Surrogate-model predictions

formula  functional  remark  work of separation [J/m²]
RuAl(110) on NbO(110) (niobium monoxide structure)  ML-predicted r2SCAN+rVV10  this method has passed no lab check, and failed one on pairs that react  3.44
R3m NiS(10-11) on I4/mcm CuAl2(101)  ML-predicted r2SCAN+rVV10  -  1.98
cubic TiW(111) [bcc (111)] with a tetragonal WSi2(110) overlayer  ML-predicted r2SCAN+rVV10  -  4.61
orthorhombic InS(010) with a cubic AuZn(111) overlayer  ML-predicted r2SCAN+rVV10  this method failed a lab check: work of separation  1.14
orthorhombic Zn2SnO4(100) [spinel (110)] with a hexagonal CrSi2(10-10) overlayer  ML-predicted r2SCAN+rVV10  -  2.59
trigonal Tm2O2S(01-11) with a tetragonal TiH2(112) overlayer  ML-predicted r2SCAN+rVV10  this method failed a lab check: work of separation  1.67
RuAl(110) bonded to Ca-terminated CaSnO3(010)  ML-predicted r2SCAN+rVV10  this method failed a lab check: a work of adhesion's change between two substrates  1.15
orthorhombic Ni3B(010) with a tetragonal Zr2Ni(110) overlayer  ML-predicted r2SCAN+rVV10  -  5.44
cubic Cs2PbCl6(100) with an orthorhombic GeAsSe(001) overlayer  ML-predicted r2SCAN+rVV10  -  0.13
cubic ErNiSb(110) with a tetragonal Ti5Te4(100) overlayer  ML-predicted r2SCAN+rVV10  this method failed a lab check: work of separation  1.05
cubic InTe(100) with an orthorhombic TaB(001) overlayer  ML-predicted r2SCAN+rVV10  -  2.01
orthorhombic YGe(001) with a cubic LaMg2(111) overlayer  ML-predicted r2SCAN+rVV10  -  1.71
P63/mmc Sm(0001) on R-3m Pt2Te3(0001)  ML-predicted r2SCAN+rVV10  -  1.96
TaN(10-10) (P-6m2) with a monoclinic Nb6C5(11-1) overlayer  ML-predicted r2SCAN+rVV10  -  2.51
cubic CaSe(100) with a cubic Co2MnGe(100) overlayer  ML-predicted r2SCAN+rVV10  this method failed a lab check: work of separation  1.61
tetragonal Ba2OTe(001) with a cubic LaMg3(100) overlayer  ML-predicted r2SCAN+rVV10  this method failed a lab check: work of separation  0.76